Properties predicted by machine learning (not simulated directly).

ML-HSE06 + SOC run on GaAs0.375Sb0.625/Ge0.875Sn0.125 on InP(001) (remark: this method failed a lab check) finished: hole barrier from the first layer into the second = -0.2 eV
ML-HSE06 + SOC run on AlAs0.3125P0.6875/GaP on GaAs(001) (remark: this method failed a lab check) finished: hole barrier from the first layer into the second = -0.5 eV
ML-HSE06 + SOC run on AlSb/InAs0.875Sb0.125 heterojunction, pseudomorphic on InSb(001) (remark: this method failed a lab check) finished: hole barrier from the first layer into the second = -0.1 eV
ML-HSE06 + SOC run on In0.5Ga0.5As0.5P0.5/Al0.625Ga0.375As0.625P0.375 heterojunction, pseudomorphic on GaAs(001) (remark: this method failed a lab check) finished: hole barrier from the first layer into the second = 0.3 eV
ML-HSE06 + SOC run on In0.25Ga0.75P0.9375Sb0.0625/Si0.03125Ge0.96875 on AlAs(001) (remark: this method failed a lab check) finished: hole barrier from the first layer into the second = -0.8 eV
ML-HSE06 + SOC run on GaAs/ZnS0.0625Se0.4375Te0.5 on InP(001) (remark: this method failed a lab check) finished: hole barrier from the first layer into the second = 0.5 eV
ML-HSE06 + SOC run on In0.4375Ga0.5625As0.75P0.25/In0.3125Al0.1875Ga0.5As heterojunction, pseudomorphic on InP(001) (remark: this method failed a lab check) finished: hole barrier from the first layer into the second = 0.0 eV
ML-HSE06 + SOC run on In0.6875Ga0.3125As/In0.25Al0.75P0.625Sb0.375 heterojunction, pseudomorphic on InP(001) (remark: this method failed a lab check) finished: hole barrier from the first layer into the second = 0.1 eV
ML-HSE06 + SOC run on In0.5625Al0.4375As0.25P0.75/Al0.5Ga0.5As0.25Sb0.75 on GaAs0.75P0.25(001) (remark: this method failed a lab check) finished: hole barrier from the first layer into the second = -1.2 eV
ML-HSE06 + SOC run on Al0.8125Ga0.1875N/Al0.75In0.25As heterojunction, pseudomorphic on In0.1875Ga0.8125N(0001) (remark: this method failed a lab check) finished: hole barrier from the first layer into the second = -0.9 eV
ML-HSE06 + SOC run on AlAs0.0625Sb0.9375/In0.5Al0.5As heterojunction, pseudomorphic on InAs(001) (remark: this method failed a lab check) finished: hole barrier from the first layer into the second = 0.3 eV
ML-HSE06 + SOC run on In0.3125Ga0.6875Sb/Al0.5625Ga0.4375As0.125Sb0.875 heterojunction, pseudomorphic on InP(001) (remark: this method failed a lab check) finished: hole barrier from the first layer into the second = 0.5 eV